ML-r2SCAN meta-GGA gives Sc6SiP2S3 (C2/m) a shear modulus G of 67 GPa.
ML-r2SCAN+rVV10 predicts that Sr5Ge2S2 (Cmce) has an electron effective mass m* of 0.8 mₑ.
ML-r2SCAN with HSE06 band edges gives Cl on O's site in Sr2Al2O5 (Ima2) (in the growth that favours it most) (remark: further charges may be stable) a defect formation energy E^f for a mid-gap Fermi level of 1.9 eV.
ML-HSE06 hybrid DFT predicts that substitutional carbon on the arsenic site (C$_\text{As}$) in AlGaAs$_2$ (#115) (remark: further charges may be stable) has an acceptor ionization energy (1-/0) of 0.0 eV.
ML-RPBE predicts that the MnCrAs$_2$ (001) surface (#11) has a RPBE-calculated adsorption energy E$_{ads}$ for CH$_3$ of 0.8 eV.
ML-r2SCAN meta-GGA gives Pd and Tb on each other's sites in TbCu4Ni14PdRu2 (R3m) (charge: 0) a site-exchange energy for two neighboring atoms of 1.2 eV.
ML-r2SCAN meta-GGA gives the Pd$_6$Mg$_5$Sc (11-1) surface (#10) an E$_{vac}$ − E$_F$ of 4.0 eV.
ML-r2SCAN with HSE06 band edges predicts that interstitial N in CaZn2N2 (P-3m1) (in the growth that favours it most) (remark: further charges may be stable) has a defect formation energy E^f for a mid-gap Fermi level of 3.5 eV.